Estimates, from a fitted model

Columns: ML-estimated band gap [eV]; ML-estimated Debye temperature [kelvin]; ML-estimated thermal conductivity [W/(cm K)]; ML-estimated melting point [kelvin]; ML-estimated average atomic volume [Å³]
AgPdRhS4: 0.75 240 0.025 1165 18.31
CaErCl3: 1.60 220 0.012 1040 27.1
Na2MnS2 (Cmc21): 2.74 300 0.024 1194 21.9
Rb1.011Sr0.998La0.001P0.99O4: 7.45 370 0.016 1600 14.92
KSbAs2S6: 2.08 190 0.009 710 25.3
CaIn2SnS6: 1.76 260 0.012 1200 22.9
MoS1.61Se0.39: 1.83 300 0.44 1520 18.15
GeSeS: 2.55 190 0.032 909 26.3
Cu0.94Pb0.06CSNI0.01: 3.46 240 0.020 742 17.52
GdO(OH): 5.68 370 0.029 1636 11.40
W0.5Te0.5O2 (P42/mnm): 2.77 280 0.025 1102 14.48
Cd0.95Hg0.05Se (P63mc): 1.55 180 0.032 1436 28.1
BaGa2Ge0.03Si0.97S6: 3.70 290 0.009 1321 22.8
Pr4CoSN2Cl7: 2.49 250 0.012 1220 22.5
K2DyAg3Te4: 1.34 160 0.0052 1162 30.2
K2InAgBr6: 2.59 140 0.0047 723 32.0
NbGe2S10: 1.92 220 0.021 819 24.7
Sn0.1Si0.9: 0.88 500 0.22 1342 21.2
Na2HfO3: 5.79 450 0.041 1939 12.51
P2Co2S5: 1.39 300 0.055 966 17.77
KFeP2S7 (P21/c): 1.98 230 0.016 887 23.4
Nd2MnIrO6: 0.56 350 0.027 1788 12.33
Li3Nd0.05Dy0.95Sb2: 0.52 300 0.020 1448 21.1
LiIO2: 2.76 240 0.019 785 15.32